Estimates for ideal, clean interfaces

R-3m KDyS2(0001) on I41/amd ScVO4(100)
functional: estimated r2SCAN+rVV10
work of interfacial separation: 0.3 J/m2

cubic Co (110) covered by hexagonal TaGe2 (10-10)
functional: estimated r2SCAN+rVV10
work of interfacial separation: 4.1 J/m2

tetragonal LiOH (001) covered by hexagonal Er (10-10)
functional: estimated r2SCAN+rVV10
remark: this method failed a lab check: work of separation
work of interfacial separation: 0.9 J/m2

orthorhombic BaI2 (001) covered by hexagonal Nb5N6 (0001)
functional: estimated r2SCAN+rVV10
remark: this method failed a lab check: work of separation
work of interfacial separation: 1 J/m2

cubic Cu2O (111) covered by cubic TbTe (100)
functional: estimated r2SCAN+rVV10
remark: this method failed a lab check: work of separation
work of interfacial separation: 1.8 J/m2

P-6m2 ZrTe(10-10) on Pbca ZnAs(010)
functional: estimated r2SCAN+rVV10
remark: this method failed a lab check: work of separation
work of interfacial separation: 0.4 J/m2

Cmcm ZrSi2(010) on R-3m KErS2(10-14)
functional: estimated r2SCAN+rVV10
remark: this method failed a lab check: work of separation
work of interfacial separation: 1.2 J/m2

cubic YPt3 (110) covered by hexagonal Hf (0001)
functional: estimated r2SCAN+rVV10
work of interfacial separation: 5.5 J/m2

tetragonal Ca4As2O (001) covered by cubic PdCu3 (111)
functional: estimated r2SCAN+rVV10
remark: this method failed a lab check: work of separation
work of interfacial separation: 1.5 J/m2

Im-3m Fe(110) on Pm-3n V3Sn(111)
functional: estimated r2SCAN+rVV10
work of interfacial separation: 4.7 J/m2

rhombohedral LiPb (01-12) covered by cubic Nb3Al2C (110)
functional: estimated r2SCAN+rVV10
work of interfacial separation: 1.8 J/m2

cubic IrAs3 (100) covered by tetragonal PrOCl (001)
functional: estimated r2SCAN+rVV10
work of interfacial separation: 0.4 J/m2

orthorhombic SrNbO3 (010) covered by cubic Ni (100)
functional: estimated r2SCAN+rVV10
work of interfacial separation: 2.8 J/m2

Pm-3m BaNbO3(110) on R3m BaTiO3(11-20)
functional: estimated r2SCAN+rVV10
remark: this method failed a lab check: work of separation
work of interfacial separation: 3.3 J/m2

I4/mmm NbPd3(112) on R-3m RbTbS2(10-14)
functional: estimated r2SCAN+rVV10
remark: this method failed a lab check: work of separation
work of interfacial separation: 1.4 J/m2

hexagonal Ti2AlC (0001) covered by tetragonal Fe2B (001)
functional: estimated r2SCAN+rVV10
work of interfacial separation: 5 J/m2

P-62m TaN(10-11) on Cmcm TaB(010)
functional: estimated r2SCAN+rVV10
work of interfacial separation: 4.4 J/m2

Fd-3m Ti2C(100) on Fm-3m Al(110)
functional: estimated r2SCAN+rVV10
work of interfacial separation: 2.7 J/m2

Pnma IrGe(001) on P63/mmc MoSe2(0001)
functional: estimated r2SCAN+rVV10
remark: this method failed a lab check: work of separation
work of interfacial separation: 0.6 J/m2

hexagonal PbI2 (0001) [4H polytype] covered by trigonal CaZn2As2 (10-11)
functional: estimated r2SCAN+rVV10
work of interfacial separation: 0.2 J/m2

rhombohedral BaSnF6 (01-12) covered by cubic V3Ge (100)
functional: estimated r2SCAN+rVV10
remark: this method failed a lab check: work of separation
work of interfacial separation: 1.5 J/m2

R-3m KYS2(10-11) on R-3m RbHoSe2(0001)
functional: estimated r2SCAN+rVV10
work of interfacial separation: 0.6 J/m2

Ir(111) on YB-ended YB2(11−21) (aluminium diboride structure)
functional: estimated r2SCAN+rVV10
remark: this method has passed no lab check, and failed one on pairs that react
work of separation (WoS): 4.6 J/m2

rhombohedral LiCoO2 (0001) covered by tetragonal Ba2PbO4 (110)
functional: estimated r2SCAN+rVV10
work of interfacial separation: 1.2 J/m2